Surrogate-model predictions for materials that may not exist (not simulated directly):

ML-r²SCAN+U shifted to the HSE06 gap run on Mg4NbV3MoO11 (P-1) finished: refractive index at 589 nm for light polarized along c = 2.5
ML-r2SCAN run on orthorhombic In2Zr5Te2 (Cmce, No. 64) finished: electrical resistivity times electron mean free path (ρ·λ) for transport along the best axis = 42 ×10⁻¹⁶ Ω m²
ML-r2SCAN run on tetragonal Al2Cu2ZnIrZr2 (P-4m2, No. 115) finished: E_coh with spin-orbit coupling = 4.8 eV/atom
ML-r²SCAN+rVV10 run on Ta(110)/B-terminated ReB2(0001) (remark: this method failed a lab check) finished: Young's contact angle = 41 degrees
ML-r²SCAN+rVV10 run on trigonal SbIrF8 (P-3, No. 147) finished: estimated dE_g^dir/d ln V = -0.6 eV
ML-r²SCAN+rVV10 with HSE06 band edges run on tetragonal In2Se2S (I4_1md, No. 109), Ho at the In position (Ho_{In}), in the growth limit that most favours this defect (remark: further charges may be stable) finished: E_f(q = +1, E_F = E_VBM) = 1.2 eV
ML-HSE06 run on Ta11Ni15SbO42 (P42/mnm) finished: ferromagnetic stabilization energy relative to the lowest competing magnetic order = -9 meV per magnetic atom
ML-r²SCAN+rVV10 run on monoclinic CaMnCl6 (C2/m, No. 12) finished: VB1–VB2 splitting in the spin channel of the VBM = 0.03 eV
ML-r²SCAN+U run on monoclinic MnTaCa2O6 (P2_1/c, No. 14) finished: net magnetization = 0.00 μ_B/atom
ML-r2SCAN run on orthorhombic GaPO4 (gallium orthophosphate) (Pnc2, No. 30) finished: Pugh's ratio B/G = 1.20
ML-r2SCAN run on rhombohedral Zn4Cu3Cs4Ge3As13 (R3, No. 146) finished: Young's modulus = 67 GPa
ML-r2SCAN run on orthorhombic Y20LuGd11O48 (F222, No. 22) finished: maximum local magnetic moment = 7 Bohr magnetons